{"compound": "Nb2As3S", "space_group": "P3m1", "method": "ML-r2SCAN+rVV10", "reflectance (633 nm) [%]": 45.3}
{"compound": "Na2CaPbF6", "space_group": "R3", "method": "ML-r2SCAN+rVV10", "cohesive energy [eV/atom]": 4.47}
{"compound": "ErPdSn", "space_group": "Pnma", "method": "ML-r2SCAN", "volume [Å³/atom]": 21.6}
{"compound": "Si2H2Se3", "space_group": "P-421c", "method": "ML-r2SCAN+rVV10 shifted to the HSE06 gap", "efficiency of an ideal solar cell 0.5 μm thick by direct absorption [%]": 1.2}